Calculated results with some random noise added

crystal; symmetry; system; method; remark; result
CuAu-I ordered GaInAs2; No. 115; pair made of a gallium vacancy and sulfur on the arsenic site, ordered alloy structure; approximate HSE06; S_As–v_Ga(0) may not be converged; (-/0) level's depth below the conduction band minimum 0.25 eV
beta-Ga2O3; -; pair made of a native gallium interstitial and sulfur on the oxygen site; approximate HSE06; "S_O–Ga_i(+5) may not be converged; S_O–Ga_i(+3) may not be converged"; (3+/5+) level's depth below the conduction band minimum 3.47 eV
2H-WS2; No. 194; pair made of niobium on the tungsten site and carbon on the sulfur site; approximate HSE06; -; (2-/-) level's depth below the conduction band minimum 0.14 eV
α-Al2O3; No. 167; pair made of an aluminum vacancy and calcium on the aluminum site; approximate HSE06; "Ca_Al–v_Al(+1) can rearrange into a lower defect; a lower state of Ca_Al–v_Al(+1) may be missing; Ca_Al–v_Al(0) can rearrange into a lower defect; Ca_Al–v_Al can rearrange into a lower defect"; (0/+) level's depth below the conduction band minimum 6.77 eV
HfSiO4; I41/amd; Ti on Hf's site; approximate HSE06; -; (0/+) level's depth below the conduction band minimum 6.74 eV
2H-WSe2; P63/mmc; Mo on W's site next to N on Se's site; approximate HSE06; -; (-/0) level's depth below the conduction band minimum 0.97 eV
monoclinic HfO2; No. 14; pair made of strontium on the hafnium site and silicon on the hafnium site; approximate HSE06; some electrons of Si_Hf–Sr_Hf(-4) may be the host's own; (4-/2-) level's depth below the conduction band minimum 0.25 eV
cubic Sc2O3; -; oxygen vacancy; approximate HSE06; -; (+/2+) level's depth below the conduction band minimum 2.21 eV
InGaZnO4; P2/m; Mg on Zn's site next to a vacancy of O, an ordered alloy; approximate HSE06; -; (0/2+) level's depth below the conduction band minimum 0.31 eV
diamond cubic Si; -; pair made of the lithium interstitial and a substitutional platinum impurity; approximate HSE06; at or just beyond a band edge in HSE06; (+/2+) level's depth below the conduction band minimum 0.86 eV
α-Ge; -; arsenic–vacancy pair; approximate HSE06; -; (2-/-) level's depth below the conduction band minimum 0.19 eV
cubic diamond (C); -; pair made of the hydrogen interstitial and a substitutional arsenic impurity; approximate HSE06; As_C–H_i(+2) is lower with its parts further apart; (+/2+) level's depth below the conduction band minimum 4.6 eV
sinoite (Si2N2O); -; pair made of an oxygen vacancy and a nitrogen-on-oxygen antisite; approximate HSE06; -; (0/+) level's depth below the conduction band minimum 4.66 eV